At the ML-r2SCAN level, a (001)-oriented Ti₅AlSb surface in P4/mmm shows a work function Φ of 4.20 eV.
According to ML-r2SCAN+rVV10 with HSE06 band edges, R-3m Bi(01-15) on Pnma Sr3SiO(010) (remark: this method failed a lab check) has a Schottky barrier Φn of 0.69 eV.
According to ML-r2SCAN+rVV10, the Y₂MoO₆(100) [C2/c]/CuAlS₂(110) [I4̄2d] interface (remark: this method failed a lab check) has an interfacial work of separation of 1.08 J m-2.
At the ML-r2SCAN level, the (100) surface of GdRe2Si2C in P4/mmm shows a work function Φ of 4.16 eV.
At the ML-r2SCAN level, Mg₂SiTe₄ in Pnma shows a conduction-band effective mass of 0.45 m₀.
According to ML-r2SCAN with HSE06 band edges, the Cd–SiGe(100) interface (remark: this method failed a lab check) has a Schottky barrier Φn of 0.88 eV.
At the ML-r2SCAN level, crystalline Zr3NbN4 on amorphous SiO2 (remark: a learned potential made the glass; this method failed a lab check) shows a Φm,eff of 3.22 eV.
At the ML-r2SCAN+rVV10 level, C16H17NO4 in P21 shows a conduction-band effective mass of 8.8 m₀.
According to ML-r2SCAN, Cr₇Ge in Pm3̄ has a ΔHf of 0.12 eV per atom.
At the ML-r2SCAN+rVV10 with HSE06 band edges level, the monolayer PbI₂/Au(111) interface (remark: this method failed a lab check) shows a Schottky barrier Φn of 0.28 eV.
According to ML-r2SCAN+rVV10, the KNbO₃(010) [Amm2]/Ra(100) [Im3̄m] interface, fit 3 (remark: this method failed a lab check) has an interfacial work of separation of 1.57 J m-2.
At the ML-r2SCAN level, AlRhO₃ in R3̄ (temperature: 300) shows a lattice contribution to the thermal conductivity at 300 K (directional average, single isotope per element, r2SCAN + BTE) of 33 W m⁻¹ K⁻¹.
At the ML-r2SCAN+rVV10 level, FrKB₂Br₈ in P3̄ shows an estimated energy band gap of 5.28 eV.
At the ML-r2SCAN with HSE06 band edges level, the point defect F_{O} in YZnPO in R3̄m (in the growth regime where the defect forms most readily) (remark: further charges may be stable) shows a defect formation energy at mid-gap of 0.75 eV.
At the ML-r2SCAN level, ZrTaIr in P4/nmm shows a K0 of 199 GPa.
According to ML-HSE06 + SOC, the junction between In₀.₁₈₇₅Al₀.₀₆₂₅Ga₀.₇₅As and AlₓGa₁₋ₓP (x = 0.25), (001) orientation, at the in-plane lattice constant of GaAs (remark: this method failed a lab check) has a valence band offset Ev(In₀.₁₈₇₅Al₀.₀₆₂₅Ga₀.₇₅As) − Ev(Al₀.₂₅Ga₀.₇₅P) of 0.48 eV.